Crystal & Symmetry & Functional & Estimated band gap [eV] \\
\hline
K$_4$Cu$_2$O$_3$ & C2/c, No. 15 & ML-r2SCAN+U & 1.97 \\